ML-r2SCAN+rVV10 with HSE06 band edges gives a LiOH(001)/BaTe₂(112) heterostructure a VBM of LiOH relative to BaTe₂ of -3.74 eV.
ML-DFT (r2SCAN) predicts that In in Pd at 900 K has a Gibbs energy of GB segregation of -0.09 eV.
ML-DFT (r2SCAN) gives Ba3RaPt4O12 [C2] (at 300 K) a phonon thermal conductivity of the isotopically pure crystal of 4.4 W/mK.
ML-r2SCAN+rVV10 with HSE06 band edges gives Fe(110) on Na2O(111) (antifluorite structure) an n-type Schottky barrier of 2.42 eV.
ML-r2SCAN+rVV10 gives C₂NiS₆W₃ [P6̄m2, #187] (remark: without LO-TO splitting) a highest Γ-point phonon frequency of 813 1/cm.
ML-r2SCANh predicts that GeO₆SiZr [Pm, #6] has a static ε_r of 13.8.
ML-HSE06 with spin–orbit coupling predicts that an Al₀.₁₈₇₅In₀.₈₁₂₅P/In₀.₂₅Al₀.₂₅Ga₀.₅As heterostructure, pseudomorphic on GaSb(001) (remark: this method failed a lab check) has a CBM of In₀.₂₅Al₀.₂₅Ga₀.₅As relative to In₀.₈₁₂₅Al₀.₁₈₇₅P of -0.25 eV.
ML-r2SCAN with hybrid band edges gives the interface between amorphous ScN₀.₂₇O₁.₀₉ and SiGe (remark: a learned potential made the glass; this method failed a lab check) a conduction-band offset ΔE_c (Sc₁O₁.₀₉N₀.₂₇ relative to SiGe) of 1.63 eV.
ML-hybrid DFT (HSE06) gives Zr on the Bi site in BiIn₃Te₆ [P2₁/m, #11] (remark: further charges may be stable) a transition level ε(+/0) measured from the VBM of 0.37 eV.
ML-r2SCAN with HSE06 band edges predicts that an Au₃Zn contact on ZnSe(001) (remark: this method failed a lab check) has an n-type Schottky barrier of 1.14 eV.
ML-r2SCAN+rVV10 gives Al₂BaIn₂S₈Zn [I4̄, #82] (remark: without LO-TO splitting) a highest Γ-point phonon frequency of 474 1/cm.
ML-hybrid DFT (HSE06) predicts that C₂H₆ZnO₆ [P2₁/c, #14] has an estimated bandgap energy of 6.84 eV.
ML-DFT (r2SCAN) gives RhSi on GaN(000-1) a γ_int of 1.53 J/m2.
ML-r2SCAN+rVV10 gives Yb₃Si₅(101̄0)/rhombohedral LaAlO₃(101̄4) (remark: this method failed a lab check) an ideal work of separation of 1.56 J/m2.
ML-DFT (r2SCAN) predicts that a dilute Si solute in Al [P6₃/mmc, #194] has a solution enthalpy referenced to the pure solute element of 0.67 eV.
ML-r2SCAN+rVV10 predicts that C₁₄H₁₁CsO₄ [C2/c, #15] has a formation energy per atom of -0.34 eV per atom.
ML-r2SCAN+rVV10 with HSE06 band edges gives ZrGe₂(010) on MgF₂(101) (remark: this method failed a lab check) an n-type Schottky barrier of 2.26 eV.
ML-DFT (r2SCAN) gives HgTi2ZnN4 [I-42m] a modulus of rigidity of 49 GPa.
ML-DFT (r2SCAN) predicts that an IrO₂ contact on F-terminated diamond(001) has a γ_int of -3.47 J/m2.
ML-r2SCAN+rVV10 with HSE06 band edges predicts that a SiB₃(110)/CuInS₂(110) heterostructure has a VBM of SiB₃ relative to CuInS₂ of -0.16 eV.
ML-DFT (r2SCAN) gives GaNi₁₄V [P4/mmm, #123] a K_0 of 215 GPa.
ML-GW (G0W0@HSE06) gives KCu2Br3 [Cmcm] an estimated bandgap energy of 3.87 eV.
ML-r2SCAN+rVV10 with HSE06 band edges predicts that 1L-BiOI/In(101) (remark: this method failed a lab check) has an n-type Schottky barrier of -0.44 eV.
ML-DFT (r2SCAN) predicts that the AlRh₁₂Si₃Sn₂(121) surface [Imma, #74] has a surface energy γ of 1.92 J/m2.